Output of a DFT surrogate for known or invented materials (not calculations).

Compound & Space group & Method & Remark & Result \\
\hline
amorphous Sb55Ta25Zn20 oxide & - & ML-r²SCAN+rVV10 & a learned potential made the glass & tensile modulus 91 GPa \\
Zn$_3$Ni$_3$Sb$_2$Pd$_{18}$Au$_{14}$ & P4/mmm, #123 & ML-r2SCAN & - & plasma frequency 3.78 eV \\